# Neural-network predictions for possibly hypothetical materials (not simulated directly)

- MoS2 monolayer–amorphous Zr0.7La0.3O1.13As0.48 interface: ML-r2SCAN with hybrid band edges (remark: a learned potential made the glass; this method failed a lab check) electron tunneling barrier 2.12 eV
- Pd5CoSi3 in No. 38, (011) surface: ML-r2SCAN surface energy σ 1.57 J/m^2
- Fe3Si on GaAs(001): ML-r2SCAN specific interfacial energy 2.12 J/m^2
- MgB2(10-11) [P6/mmm]/Ru5Si3(010) [Pbam] junction: ML-r2SCAN+rVV10 (remark: this method failed a lab check) work per unit area to separate the interface into two free surfaces 3.57 J/m^2
- SbCuS2 in Pnma, F on S's site: ML-HSE06 (remark: further charges may be stable) ε(+1/0) − Ev 1.15 eV
- Mn3PrSi in No. 99: ML-r2SCAN electron-phonon resistivity at 300 K 93 uOhm cm
- Al10Sr5Si14O48 in No. 1: ML-r2SCAN effective hole mass 17.2 m0
- Au2Sn2In2CdTm in No. 8: ML-r2SCAN bare plasma frequency ωpl 4.43 eV
- Pd3CoNaCs2Te6 in No. 166: ML-r2SCAN effective hole mass 1.31 m0
- Cd4Mg4Sr3Sb4Te5 in No. 166, (21-34) surface: ML-r2SCAN+rVV10 surface energy σ 0.56 J/m^2
- monolayer Bi2Se3 on Zr(0001): ML-r2SCAN+rVV10 work of adhesion W_adh for rigid separation 5.38 J/m^2
- Ag(001) on a CaWO4(001) substrate: ML-r2SCAN+rVV10 with HSE06 band edges Ec − EF at the interface 0.98 eV
- C9H17NO4 in P21: ML-GW (G0W0@HSE06) predicted electronic band gap 9.12 eV
- CaB4S7 in Pmn21, (230) surface, from the bulk band edges: ML-r2SCAN ionization potential 5.99 eV
- 3C-SiC–amorphous HfO0.8N0.8 interface: ML-r2SCAN with hybrid band edges (remark: a learned potential made the glass; this method failed a lab check) electron tunneling barrier 1.38 eV
- Eu on AlN(000-1): ML-r2SCAN with HSE06 band edges (remark: this method failed a lab check) Ec − EF at the interface 2.74 eV
- Rh2Ge contact to GaP(110): ML-r2SCAN with HSE06 band edges (remark: this method failed a lab check) Ec − EF at the interface 1.26 eV
- I41/amd In2S3(001) on P42/mnm MnF2(100): ML-r2SCAN+rVV10 with HSE06 band edges band offset VBM(In2S3) − VBM(MnF2) 0.47 eV
- Sr5Tl2O10 in C2221, (010) surface: ML-r2SCAN surface energy σ 0.68 J/m^2
- Ti3Sc4Y2O15 in No. 7: ML-r2SCAN shear elastic modulus 85 GPa
- MoV2O8 in No. 31: ML-r2SCAN+U and HSE06 clamped-ion dielectric permittivity ε(∞) 5.11
- Pb5TeS4 in I4/m, neutral S vacancy, S-rich: ML-HSE06+D3 formation enthalpy 2.37 eV
- Hf3Ba on amorphous HfSiO4: ML-r2SCAN (remark: a learned potential made the glass) work of adhesion Wad for rigid separation 2.18 J/m^2
- Ta2Te4O13 in P-1, (100) surface: ML-RPBE Ead of Cl using RPBE 0.90 eV